Estimates, from a fitted model

The ML-estimated fundamental gap of Sc(InS₂)₃ (room temperature) is 1.58 electron-volts.

The room-temperature ML-estimated band gap E_g in CaLiSb (P63/mmc) is 1.4 eV.

Take the ML-estimated band gap of the aluminum bismuth phosphide AlBi₀.₀₃P₀.₉₇ (F-43m, #216) to be 2.19 electronvolts.

For the potassium rubidium terbium selenide K₀.₂Rb₀.₈TbSe₂, the room-temperature ML-estimated band gap is 2.56 eV.

the gallium bismuth sulfide Ga₄Bi₂S₉    ML-estimated band gap energy    1.75 eV

Room-temperature ML-estimated forbidden gap of Ag3FeS3: 0.9 eV

// Tl₂Cu₂Sn₀.₈Cr₀.₂S₄ (Ibam, #72): ML-estimated band gap is 1.50 eV

The room-temperature ML-estimated band gap in Cu4MnS8Sn2Sr is 1.36 eV.